ML-r2SCAN meta-GGA gives rhombohedral Cs<sub>2</sub>AgGa<sub>3</sub>F<sub>12</sub> (R-3m, no. 166) a conduction-band effective mass of 0.53 m0.

ML-HSE06 with spin–orbit coupling predicts that the SiGe (87.5% Ge)–SiGe (46.875% Ge) heterointerface, strained to Ge (110) (remark: this method failed a lab check) has a conduction band offset ΔE<sub>c</sub> (positive if lower in Si<sub>0.125</sub>Ge<sub>0.875</sub>) of -0.16 eV.

ML-HSE06 with spin–orbit coupling predicts that the In<sub>0.8125</sub>Ga<sub>0.1875</sub>As<sub>0.75</sub>P<sub>0.25</sub>–AlAsSb (62.5% Sb) heterointerface, strained to InAs (001) (remark: this method failed a lab check) has a conduction band offset ΔE<sub>c</sub> (positive if lower in In<sub>0.8125</sub>Ga<sub>0.1875</sub>As<sub>0.75</sub>P<sub>0.25</sub>) of 1.02 eV.

ML-r2SCAN meta-GGA gives the (211) surface of LaAgZnGa2 (I-4m2) a surface energy per unit area of 1.13 J/m^2.

ML-r2SCAN with hybrid band edges gives a GaN channel with an amorphous Ge<sub>0.8</sub>Er<sub>0.2</sub>O<sub>1.9</sub> dielectric (remark: a learned potential made the glass; this method failed a lab check; 4f levels left out) a CBO (Ge<sub>0.8</sub>Er<sub>0.2</sub>O<sub>1.9</sub> relative to GaN) of 1.10 eV.

ML-r2SCAN+U gives Zn and Si on each other's sites in tetragonal zinc silicate (Zn<sub>2</sub>SiO<sub>4</sub>) (P-4m2, no. 115) (charge: 0) a formation energy of a close antisite pair of 3.17 eV.

ML-HSEsol gives orthorhombic MnSiAg<sub>2</sub>Se<sub>2</sub>O<sub>2</sub> (Imm2, no. 44) a predicted band gap of 1.62 eV.

ML-r2SCAN+rVV10 gives orthorhombic Y<sub>9</sub>Sc<sub>8</sub>Al<sub>2</sub>Sb<sub>13</sub> (Cmcm, no. 63) a K<sub>0</sub> of 74 GPa.